These calculated values have been blurred a little, so none is exact.

[approximate r²SCAN+rVV10] The interfacial work of separation for Ag(001) on Nb-ended NbB2(0001) (aluminium diboride structure) is 3.07 J m⁻².
Checked the approximate r²SCAN+rVV10 interfacial work of separation for L21 Co2FeAl(110) on B2 TiRe(110) and got 4.93 J m⁻².
The approximate r²SCAN+rVV10 data give the interfacial work of separation for L12 NbRh3(100) on tetragonal Cu2ZnSnSe4(100) (remark: this method failed a lab check: work of separation) as 2.54 J m⁻².
Checked the approximate r²SCAN+rVV10 interfacial work of separation for 1T-PtTe2(0001) on tetragonal TiSb2(112) and got 0.46 J m⁻².
Result for orthorhombic CrB(010) on cubic GaAs(100) (remark: this method failed a lab check: work of separation), approximate r²SCAN+rVV10 level, interfacial work of separation: 2.99 J m⁻².
The interfacial work of separation obtained with approximate r²SCAN+rVV10 for hexagonal Mo2GaC(0001) on cubic BAs(110) (remark: this method failed a lab check: work of separation) is 3.82 J m⁻².
